# Surrogate-model predictions for real and hypothetical materials (not simulated directly)

| Formula | Space group | Case | Functional | Remark | Result |
|---|---|---|---|---|---|
| amorphous In57Zn24Ge19 oxide | - | - | ML-r2SCAN+rVV10 | a learned potential made the glass | Young's modulus 99 GPa |
| MnSn2Se6S18 | P21 | (100) surface, from the bulk band edges | ML-r²SCAN | - | ionization energy 5.80 eV |
| CuPd2V | I4/m | - | ML-r²SCAN | - | formation energy -0.20 eV/atom |
| Al0.125In0.875As0.625P0.375/InxGa1−xP (x = 0.1875) interface, coherently strained to (001)-oriented GaAs | - | - | ML-HSE06 + spin-orbit coupling | this method failed a lab check | hole barrier from the first layer into the second 0.39 eV |
| bilayer BiS2 | - | - | ML-r2SCAN+rVV10 | this method failed a lab check | work of separation 0.374 J/m² |
| Mg9S2Se2Te5 | Cmc21 | - | ML-HSE06, on the structure from r2SCANh | - | electronic permittivity in HSE06 4.61 |
| Mg2NiO16RuW4 | Pm | temp. 300 K | ML-r2SCAN+U | - | isotopically pure lattice thermal conductivity 4.7 W/(m K) |
| hafnium(0001)/sodium chloride (001) interface | - | - | ML-r2SCAN+rVV10 with HSE06 band edges | - | electron barrier 1.93 eV |